* NdLuF6(011) surface in Pmc21: ML-r2SCAN surface energy σ 0.7 J/m^2
* CaYCo in C2/m, Ca and Co on each other's sites, charge: 0: ML-r2SCAN energy cost of swapping two nearby atoms 2.0 eV
* amorphous Si51B49 oxynitride with 60% N: ML-r²SCAN with HSE06's shift (remark: a learned potential made the glass; this method failed a lab check) estimated Tauc-plot optical bandgap 4.7 eV
* AgPb2O2I in R-3m: ML-r2SCAN shear elastic modulus 14 GPa
* Sc3TaCa in C2/m: ML-r2SCAN plasma frequency 1.8 eV
* H43C27S2N4 in P-1: ML-r²SCAN+rVV10 hole effective mass 11 m_0
* Ni3Pd3S2(001) surface in I4/mmm: ML-RPBE hydrogen adsorption energy calculated with the RPBE functional 0.0 eV
* MgScReN4 in Imma: ML-r2SCAN shear elastic modulus 87 GPa
* Y2Nb3NO9 in R-3m: ML-r2SCAN CBM effective mass 1.2 m_0
* amorphous SiO2/HfO2 with an oxide layer of 75% Al and 25% Na: ML-r2SCAN (remark: a learned potential made the glass; this method failed a lab check; the HfO2 is largely crystalline) Vt shift -0.46 V
* Zn0.5Cd0.5Se0.125Te0.875/In0.1875Al0.5625Ga0.25As0.4375Sb0.5625 on GaSb(001): ML-HSE06 with spin–orbit coupling (remark: this method failed a lab check) VBM of Zn0.5Cd0.5Se0.125Te0.875 relative to In0.1875Al0.5625Ga0.25As0.4375Sb0.5625 -0.3 eV
* β-Al0.25In0.25Ga1.5O3/β-Al1.5Ga0.5O3 heterojunction, pseudomorphic on β-Ga2O3(−201): an ML model of a dielectric-dependent hybrid with spin–orbit coupling (remark: this method failed a lab check) CBM of β-Al1.5Ga0.5O3 relative to β-Al0.25In0.25Ga1.5O3 1.1 eV
* Au in Fm-3m, dilute Sb solute: ML-r2SCAN solution enthalpy referenced to the pure solute element 0.6 eV
* 1L zirconium triselenide/tantalum nitride (100) interface: ML-r²SCAN+rVV10 work per unit area to rigidly separate the interface 3.0 J/m^2
* C3O9Br2N in P21/c: ML-r²SCAN+rVV10 hole effective mass 7 m_0
* HgHfNi2Sb2 in I-42d: ML-r2SCAN high-frequency dielectric constant 22